# Machine-learning estimates for real and hypothetical materials

When Zr2YRh9 [R-3m] is calculated with ML-r²SCAN, the imaginary dielectric function ε2 (interband only) at 2 eV is 29.1.
We ran ML-r²SCAN on TiGa2Zn3 [P4/mmm] and found that its imaginary dielectric function ε2 (interband only) at 2 eV is 26.0.
We ran ML-r²SCAN on Ac6CuSi3Ag6 [P-3m1] and found that its imaginary dielectric function ε2 (interband only) at 2 eV is 16.4.
We ran ML-r²SCAN on Sc3Co7Si4 [C2/m] and found that its imaginary dielectric function ε2 (interband only) at 2 eV is 23.1.
When ZnFe4Ni10Pd6 [P21/m] is calculated with ML-r²SCAN, the imaginary dielectric function ε2 (interband only) at 2 eV is 24.5.
When SrPt4Si6 [P-6m2] is calculated with ML-r²SCAN, the imaginary dielectric function ε2 (interband only) at 2 eV is 15.0.
When Mg9Ga3Re2Pt [Pm-3m] is calculated with ML-r²SCAN, the imaginary dielectric function ε2 (interband only) at 2 eV is 17.5.
When NiPt2 [I4/mmm] is calculated with ML-r²SCAN, the imaginary dielectric function ε2 (interband only) at 2 eV is 20.7.
We ran ML-r²SCAN on Ba3Ag3Zn [Cmcm] and found that its imaginary dielectric function ε2 (interband only) at 2 eV is 10.4.
We ran ML-r²SCAN on Sc2As [Ccce] and found that its imaginary dielectric function ε2 (interband only) at 2 eV is 9.9.
We ran ML-r²SCAN on ScRh4NiGa2 [Imm2] and found that its imaginary dielectric function ε2 (interband only) at 2 eV is 24.7.
We ran ML-r2SCAN+rVV10 on Sr18Cu3Pt2Rh4 [P2/m] and found that its imaginary dielectric function ε2 (interband only) at 2 eV is 10.5.